{"formula": "EuVSn15C3Se", "sg": "Pmm2", "xc": "ML-r²SCAN", "formation energy [eV atom⁻¹]": -0.03}
{"formula": "yttrium(0001)/magnesium carbonate (10−14) (calcite type)", "xc": "ML-r2SCAN+rVV10 with HSE06 band edges", "n-type Schottky barrier [eV]": 1.63}
{"formula": "La3YBi2Te3S6", "sg": "P-1", "case": "(001) surface", "xc": "ML-r²SCAN", "surface energy γ [J/m^2]": 0.27}
{"formula": "BaTi(AsO4)2", "sg": "C2/m", "xc": "ML-r²SCAN", "formation energy [eV atom⁻¹]": -2.29}
{"formula": "Nb3Zn4", "sg": "Immm", "xc": "ML-r²SCAN", "direction-averaged coefficient of linear thermal expansion (CLTE) at 300 K [ppm/K]": 9.8}
{"formula": "CaZn2Ti2O7", "sg": "Imm2", "xc": "ML-r²SCAN", "formation energy [eV atom⁻¹]": -2.78}
{"formula": "interface of ZnSe1−xTex (x = 0.125) with Hg0.125Zn0.6875Cd0.0625Mg0.125S0.9375Se0.0625, coherently strained to (001)-oriented InP", "xc": "ML-HSE06 + spin-orbit coupling", "remark": "this method failed a lab check", "conduction band lineup (Hg0.125Zn0.6875Cd0.0625Mg0.125S0.9375Se0.0625 measured from ZnSe0.875Te0.125) [eV]": -0.21}
{"formula": "interface of gallium antimonide with In0.25Al0.75As0.5Sb0.5, coherently strained to (001)-oriented InP", "xc": "ML-HSE06 + spin-orbit coupling", "remark": "this method failed a lab check", "valence band lineup (GaSb measured from In0.25Al0.75As0.5Sb0.5) [eV]": 0.73}